Machine-learning estimates for materials that may not exist (not simulated directly).

When Br18 Ce2 K9 U1 in P-1 is calculated with ML-r2SCAN+U+rVV10 shifted to the HSE06 gap, the optical anisotropy Δn (589 nm) is 0.0141.

When Al2 N4 Si1 Zn1 in I-42m is calculated with ML-r2SCAN shifted to the HSE06 gap, the optical anisotropy Δn (589 nm) is 0.0127.